Estimates for ideal, clean interfaces

Task: estimate the estimated r2SCAN+rVV10 result for orthorhombic K2S3(010) deposited on cubic SrTe(100).
Answer: work of separation 0.38 J m-2

Q: What does estimated r2SCAN+rVV10 give for cubic TaN(100) deposited on cubic YMg(110)?
A: The work of separation is 2.51 J m-2.

Q: What does estimated r2SCAN+rVV10 give for cubic LuRh2(111) deposited on C15 YPt2(111)?
A: The work of separation is 4.77 J m-2.

Task: estimate the estimated r2SCAN+rVV10 result for trigonal V6C5(0001) deposited on hexagonal C(0001).
Answer: work of separation 0.42 J m-2